Formula & Symmetry & Functional & Remark & Result \\
\hline
orthorhombic RbKGeBi(102) slab & Pbcm & ML-r2SCAN+rVV10 & - & work function Φ 2.06 eV \\
Pnma Ni2Si(101) on Fm-3m Na2O(111) & - & ML-r2SCAN+rVV10 with HSE06 band edges & this method failed a lab check & electron Schottky barrier 2.20 eV \\
a-Hf0.38In0.32Sn0.3Ox & - & ML-r2SCAN+rVV10 & a learned potential made the glass & material density 7.76 g/cm^3 \\
monoclinic BaCdGeSe4 & P21/m & ML-r2SCAN+rVV10 & - & electron effective mass 0.51 m0 \\